# Predictions of a model fitted to DFT for materials that may not exist (not simulated directly)

Task: estimate the ML-DFT-r2SCAN result for barium pentatitanate (P2_1/c).
Answer: infrared intensity IIR of the strongest IR-active phonon 3245 km/mol

Task: estimate the ML-DFT-r2SCAN result for SrBVO5 (P3_221).
Answer: infrared intensity IIR of the strongest IR-active phonon 2291 km/mol

Task: estimate the ML-r²SCAN+rVV10 and r²SCAN result for Ba6Na4HgP21I7 (P-1).
Answer: infrared intensity IIR of the strongest IR-active phonon 382 km/mol

Task: estimate the ML-r²SCAN+rVV10 and r²SCAN result for CsCd2AtCl2 (P1).
Answer: infrared intensity IIR of the strongest IR-active phonon 135 km/mol

Task: estimate the ML-DFT-r2SCAN result for La3Ti4Si2N11 (P4bm).
Answer: infrared intensity IIR of the strongest IR-active phonon 6920 km/mol

Q: What does ML-r²SCAN+U and HSE06 give for Ba2Ni(AsO4)2 (P21/c)?
A: The infrared intensity IIR of the strongest IR-active phonon is 934 km/mol.

Task: estimate the ML-r²SCAN+U and PBEsol+U result for Lu3Tc4SnF16 (P312).
Answer: infrared intensity IIR of the strongest IR-active phonon 2227 km/mol

Task: estimate the ML-r²SCAN+rVV10 and r²SCAN result for Zn2CdS3 (Cc).
Answer: infrared intensity IIR of the strongest IR-active phonon 401 km/mol

Q: What does ML-r²SCAN+U and HSE06 give for AgInF4 (P2_1/c)?
A: The infrared intensity IIR of the strongest IR-active phonon is 235 km/mol.

Task: estimate the ML-DFT-r2SCAN result for BaIr(AsO4)2 (C2/m).
Answer: infrared intensity IIR of the strongest IR-active phonon 2424 km/mol

Q: What does ML-r²SCAN+rVV10 and r²SCAN give for Sr3LaInS6 (R-3c)?
A: The infrared intensity IIR of the strongest IR-active phonon is 1422 km/mol.

Q: What does ML-DFT-r2SCAN give for K7Ac7Si9Se31 (P2_1/m)?
A: The infrared intensity IIR of the strongest IR-active phonon is 887 km/mol.

Q: What does ML-DFT-r2SCAN give for CdSiN2 (Pna2_1)?
A: The infrared intensity IIR of the strongest IR-active phonon is 810 km/mol.

Task: estimate the ML-PBEsol+U result for VSiO5 (P4/n).
Answer: infrared intensity IIR of the strongest IR-active phonon 3945 km/mol

Q: What does ML-r²SCAN+U and HSE06 give for Rb2VO3 (Cmce)?
A: The infrared intensity IIR of the strongest IR-active phonon is 1224 km/mol.

Q: What does ML-r²SCAN+U and HSE06 give for BaSr2CoF8 (P2/m)?
A: The infrared intensity IIR of the strongest IR-active phonon is 528 km/mol.